Machine-learning estimates, not calculations

According to ML-estimated HSE06, a nearest-neighbor pair of a Ta_Si substitution and selenium in place of one nitrogen atom in β-Si3N4 (remark: shallow levels aren't counted) has a location of ε(-1/-2) above the valence band edge of 4.79 eV.
According to surrogate HSE06, interstitial Cu next to interstitial H in sapphire (Al2O3) has an association energy for Cu_i(+3) + H_i(+1) → Cu_i–H_i(+4) of -0.96 eV.
At the ML-estimated hybrid DFT (HSE06) level, vanadium in an interstitial position next to the hafnium self-interstitial in HfO2 (Pca21) shows a binding energy of the complex (Hf(i)⁺¹ + vanadium(i)⁰ -> (Hf(i)–vanadium(i))⁺¹, isolated defects minus complex) of 1.27 eV.
According to ML-HSE06, a Na_Ca substitution beside arsenic replacing a fluorine atom in alpha-CaF2 (remark: shallow levels aren't counted) has a thermodynamic +1/0 level above the valence band of 3.89 eV.
At the ML-HSE06 level, substitutional titanium on the tungsten sublattice beside tin substituting for tungsten in bulk 2H-WSe2 shows a binding energy for all-neutral constituents of 0.07 eV.
At the ML-HSE06 level, Ca on Ga's site next to interstitial Fe in zinc-blende GaSb shows a reaction energy gain for Ca_Ga(-1) + Fe_i(0) → Ca_Ga–Fe_i(-1) of 0.16 eV.
According to ML-estimated HSE06, the Ca_Zr-Lu_Hf complex in Hf0.5Zr0.5O2 in hafnia's polar orthorhombic form, with Hf and Zr in alternate (001) planes has a charge-conserving binding energy for Ca_Zr(0) + Lu_Hf(+1) → Ca_Zr–Lu_Hf(+1) of 0.83 eV.
At the estimated HSE06 level, the Sb_Ga-Ga_i complex in beta-Ga2O3 (C2/m) shows a binding energy (positive if they attract) (Sb_Ga(0) + Ga_i(+3) → Sb_Ga–Ga_i(+3)) of 0.55 eV.
At the surrogate HSE06 level, Cl on O's site next to interstitial Li in wurtzite ZnO shows a binding energy for E_F pinned at the valence band's top of -0.43 eV.
At the ML-predicted HSE06 level, a Cl atom occupying a C site beside Al in place of one Si atom in 4H-SiC (remark: shallow levels aren't counted) shows a transition level for +2/+1 relative to the VBM of 2.24 eV.
According to estimated r2SCAN, the Te interstitial with charge 0 in monoclinic ZrO2 has a kinetic barrier to long-range diffusion of 2.01 eV.
At the ML-estimated HSE06 level, a pair made of iron substituting for boron and vanadium at an interstitial site in h-BN (P63/mmc, no. 194) shows an association energy (neutral defects, positive if bound) of 3.58 eV.